Learned estimates of DFT results for known or invented materials (not simulated directly)

Calculations on triclinic Ba₄Sr₂Ti₂NiO₁₅ in #2 with ML-r²SCAN+U yield a hole mass of 4 m_e. With ML-DFT-r2SCAN, we obtain for rhombohedral La₂MgRuO₆ in #148 a hole mass of 5 m_e. With ML-r²SCAN+rVV10, we obtain for monoclinic C₁₈H₁₈N₂S₂ in #9 a hole mass of 7 m_e. Calculations on triclinic H₈C₄SN₂O₂ in #1 with ML-r²SCAN+rVV10 yield a hole mass of 5 m_e. Calculations on orthorhombic KGaBr₄ in #62 with ML-r²SCAN+rVV10 yield a hole mass of 3.2 m_e. Calculations on monoclinic Cs₃La₂Y₃Mg₂O₁₁ in #15 with ML-DFT-r2SCAN yield a hole mass of 4 m_e. Calculations on monoclinic SrCaTiP₂I₂O₁₄ in #4 with ML-r²SCAN+rVV10 yield a hole mass of 8 m_e. With ML-DFT-r2SCAN, we obtain for rhombohedral CaScGaO₄ in #160 a hole mass of 2.8 m_e.